Within ML-r²SCAN, a solid solution of scandium in nickel at a temperature of 750 K is found to have a GB segregation free energy of -0.9 eV.

a solid solution of boron in tungsten at a temperature of 900 K was studied in ML-r²SCAN, where its GB segregation free energy equals -3.4 eV.

a solid solution of calcium in tantalum at a temperature of 600 K was studied in ML-r²SCAN, where its GB segregation free energy equals -1.2 eV.

a solid solution of manganese in titanium at a temperature of 500 K was studied in ML-r²SCAN, where its GB segregation free energy equals -0.2 eV.

Within ML-r²SCAN, a solid solution of beryllium in palladium at a temperature of 550 K is found to have a GB segregation free energy of -0.5 eV.

Within ML-r²SCAN, a solid solution of iron in silver at a temperature of 450 K is found to have a GB segregation free energy of -0.1 eV.

Within ML-r²SCAN, a solid solution of technetium in silver at a temperature of 700 K is found to have a GB segregation free energy of 0.0 eV.

Within ML-r²SCAN, a solid solution of thallium in nickel at a temperature of 450 K is found to have a GB segregation free energy of -1.0 eV.

a solid solution of magnesium in copper at a temperature of 700 K was studied in ML-r²SCAN, where its GB segregation free energy equals -0.5 eV.

Be in Al at 850 K was studied in ML-r²SCAN, where its GB segregation free energy equals -0.4 eV.

Within ML-r²SCAN, a solid solution of sodium in rhodium at a temperature of 650 K is found to have a GB segregation free energy of -0.7 eV.

Within ML-r²SCAN, a solid solution of osmium in tungsten at a temperature of 500 K is found to have a GB segregation free energy of -1.2 eV.

Within ML-r²SCAN, a solid solution of antimony in cobalt at a temperature of 700 K is found to have a GB segregation free energy of -0.7 eV.

Within ML-r²SCAN, Rh in Ti at 900 K is found to have a GB segregation free energy of -0.5 eV.

Within ML-r²SCAN, a solid solution of phosphorus in platinum at a temperature of 400 K is found to have a GB segregation free energy of -1.5 eV.

a solid solution of lead in silver at a temperature of 400 K was studied in ML-r²SCAN, where its GB segregation free energy equals -0.3 eV.

a solid solution of mercury in iridium at a temperature of 700 K was studied in ML-r²SCAN, where its GB segregation free energy equals -1.0 eV.

Within ML-r²SCAN, a solid solution of manganese in silver at a temperature of 900 K is found to have a GB segregation free energy of 0.0 eV.

a solid solution of palladium in tungsten at a temperature of 600 K was studied in ML-r²SCAN, where its GB segregation free energy equals -1.5 eV.

a solid solution of magnesium in nickel at a temperature of 450 K was studied in ML-r²SCAN, where its GB segregation free energy equals -0.6 eV.

Within ML-r²SCAN, B in Mo at 750 K is found to have a GB segregation free energy of -2.9 eV.

Li in an hcp Co matrix (T = 900 K) was studied in ML-r²SCAN, where its GB segregation free energy equals -0.2 eV.

Within ML-r²SCAN, a solid solution of indium in tantalum at a temperature of 900 K is found to have a GB segregation free energy of -0.3 eV.

a solid solution of hafnium in titanium at a temperature of 500 K was studied in ML-r²SCAN, where its GB segregation free energy equals -0.1 eV.